Estimated by a model fitted to DFT

ML-predicted HSE06 run on rutile GeO2, Mn atom occupying a Ge site next to Sc substituting for Ge finished: binding energy for all-neutral constituents = 1.49 eV